Machine-learning estimates, not calculations

1. Cs2PtC2(10-10) (P-3m1) deposited on Ge(110) (Fd-3m): ML-predicted r²SCAN+rVV10 work of separation (WoS) 0.44 J m⁻²
2. Pb(001)/NaCl(001) (rock salt type): ML-predicted r²SCAN+rVV10 (remark: this method failed a lab check: a work of adhesion's change between two substrates) interfacial cleavage energy 0.23 J m⁻²
3. NiAl(110)/Na2O(110) (antifluorite type): ML-predicted r²SCAN+rVV10 (remark: this method failed a lab check: a work of adhesion's change between two substrates) interfacial cleavage energy 1.36 J m⁻²
4. P63/mmc Sr(0001) on P-3m1 SnS2(0001): ML-predicted r²SCAN+rVV10 (remark: this method failed a lab check: work of separation) work of separation (WoS) 1.67 J m⁻²
5. Ni3Sn4(001) (C2/m) deposited on MgGeAs2(001) (I-42d): ML-predicted r²SCAN+rVV10 (remark: this method failed a lab check: work of separation) work of separation (WoS) 1.5 J m⁻²
6. V3B2(201) (P4/mbm) deposited on TlInTe2(110) (I4/mcm): ML-predicted r²SCAN+rVV10 (remark: this method failed a lab check: work of separation) work of separation (WoS) 1.97 J m⁻²
7. Co(0001)/VN(001) (rock salt type): ML-predicted r²SCAN+rVV10 (remark: this method has passed no lab check, and failed one on pairs that react) interfacial cleavage energy 2.88 J m⁻²
8. PdCu3(100) (Pm-3m) deposited on OsP2(101) (Pnnm): ML-predicted r²SCAN+rVV10 (remark: this method failed a lab check: work of separation) work of separation (WoS) 3.03 J m⁻²
9. BaGeO3(001) (P2_12_12_1) deposited on WSe2(0001) (P6_3/mmc): ML-predicted r²SCAN+rVV10 work of separation (WoS) 0.35 J m⁻²
10. Nb2Se(100) (C2/m) deposited on Co2AlSi2(0001) (P-3m1): ML-predicted r²SCAN+rVV10 work of separation (WoS) 1.95 J m⁻²
11. MnGa(001) (P4/mmm) deposited on CrB(021) (Cmcm): ML-predicted r²SCAN+rVV10 work of separation (WoS) 5.94 J m⁻²
12. La(001)/Sr-terminated SrSnO3(010) (orthorhombic perovskite type): ML-predicted r²SCAN+rVV10 (remark: this method failed a lab check: a work of adhesion's change between two substrates) interfacial cleavage energy 1.27 J m⁻²
13. MnPt(110) (P4/mmm) deposited on KErTe2(10-14) (R-3m): ML-predicted r²SCAN+rVV10 (remark: this method failed a lab check: work of separation) work of separation (WoS) 1.32 J m⁻²
14. PdCoO2(01-12) (R-3m) deposited on TiNiSn(100) (F-43m): ML-predicted r²SCAN+rVV10 (remark: this method failed a lab check: work of separation) work of separation (WoS) 2.82 J m⁻²
15. In(101) (I4/mmm) deposited on CuFeO2(01-12) (R-3m): ML-predicted r²SCAN+rVV10 (remark: this method failed a lab check: work of separation) work of separation (WoS) 0.81 J m⁻²
16. Fm-3m Be2C(111) on I-42m Cu2ZnGeSe4(103): ML-predicted r²SCAN+rVV10 work of separation (WoS) 0.62 J m⁻²